| Crystal | Space group | System | Theory | Ionization potential [eV] |
|---|---|---|---|---|
| U2Ba2O7 (111) | #227 | from the bulk band edges | ML-r²SCAN | 3.53 |
| WCr2Sr3O9 (0001) | #194 | from the bulk band edges | ML-r2SCAN+U | 4.16 |
| CaSc4O7 (100) | #31 | from the bulk band edges | ML-HSE06 | 6.23 |
| lanthanum oxide (100) | #11 | from the bulk band edges | ML-HSE06 | 5.49 |
| Ga5As3Se3 | Cm | (111) surface, from the bulk band edges | ML-r2SCAN+rVV10 | 5.39 |
| Ta2Bi4O11 (001) | #2 | from the bulk band edges | ML-HSE06 | 6.90 |
| NbNpCsO6 (001) | #74 | from the bulk band edges | ML-r²SCAN | 4.70 |
| ZnNaPSe4 (100) | #10 | from the bulk band edges | ML-r2SCAN+rVV10 | 5.71 |
| MgBa2O3 (110) | #71 | from the bulk band edges | ML-HSE06 | 4.02 |
| Au2BeSiSe4 (110) | #23 | from the bulk band edges | ML-HSE06 | 5.76 |
| dicalcium ruthenate (100) | #61 | from the bulk band edges | ML-r2SCAN+U | 3.91 |
| Ag2Cd3PI5 (101) | #4 | from the bulk band edges | ML-r²SCAN | 5.85 |
| AlRbGeO4 (0001) | #159 | from the bulk band edges | ML-HSE06 | 6.36 |
| Ge5SeS4 (10-11) | #160 | from the bulk band edges | ML-HSE06 | 4.95 |
| yttrium(III) telluride (001) | #70 | from the bulk band edges | ML-r2SCAN+rVV10 | 5.01 |
| Rb4Hf11Te24 | P-31m | (10-10) surface, from the bulk band edges | ML-r2SCAN+rVV10 | 4.43 |